melt-quenched amorphous Al0.95Si0.05O1.525
functional: ML-r²SCAN+rVV10
remark: a learned potential made the glass
formation energy per atom (E_form): -3.21 eV per atom

melt-quenched amorphous B19Ge81
functional: ML-r²SCAN+rVV10
remark: a learned potential made the glass
formation energy per atom (E_form): 0.23 eV per atom

melt-quenched amorphous Ge0.59Zn0.32Mg0.09O1.59
functional: ML-r²SCAN+rVV10
remark: a learned potential made the glass
formation energy per atom (E_form): -1.80 eV per atom

melt-quenched amorphous Sr0.39La0.37Al0.24O1.305
functional: ML-r²SCAN+rVV10
remark: a learned potential made the glass
formation energy per atom (E_form): -3.36 eV per atom

melt-quenched amorphous Al7B52Ni41
functional: ML-DFT-r2SCAN
remark: a learned potential made the glass
formation energy per atom (E_form): -0.10 eV per atom

melt-quenched amorphous Si0.62B0.22Al0.09Zr0.07O1.845
functional: ML-r²SCAN+rVV10
remark: a learned potential made the glass
formation energy per atom (E_form): -2.93 eV per atom

a-Al5B7Co88
functional: ML-DFT-r2SCAN
remark: a learned potential made the glass
formation energy per atom (E_form): 0.06 eV per atom

melt-quenched amorphous Ge45Hf4Te51
functional: ML-r²SCAN+rVV10
remark: a learned potential made the glass
formation energy per atom (E_form): 0.01 eV per atom

amorphous C27Ga73 at 2.513 g/cm³
functional: ML-r²SCAN+rVV10
remark: a learned potential made the glass
formation energy per atom (E_form): 0.25 eV per atom

amorphous B49Ta42Zr9 oxide
functional: ML-r²SCAN+rVV10
remark: a learned potential made the glass
formation energy per atom (E_form): -2.83 eV per atom

melt-quenched amorphous As11Bi17Se72
functional: ML-r²SCAN+rVV10
remark: a learned potential made the glass
formation energy per atom (E_form): -0.07 eV per atom

melt-quenched amorphous Ga43S57
functional: ML-r²SCAN+rVV10
remark: a learned potential made the glass
formation energy per atom (E_form): -0.71 eV per atom

melt-quenched amorphous Te0.66In0.18Nb0.16O1.99
functional: ML-r²SCAN+rVV10
remark: a learned potential made the glass
formation energy per atom (E_form): -1.57 eV per atom

amorphous Si oxynitride with 21% N
functional: ML-r²SCAN+rVV10
remark: a learned potential made the glass
formation energy per atom (E_form): -2.47 eV per atom

melt-quenched amorphous Nb0.66Sn0.34O2.33
functional: ML-r²SCAN+rVV10
remark: a learned potential made the glass
formation energy per atom (E_form): -2.50 eV per atom

amorphous P65C35 oxide
functional: ML-r²SCAN+rVV10
remark: a learned potential made the glass
formation energy per atom (E_form): -2.15 eV per atom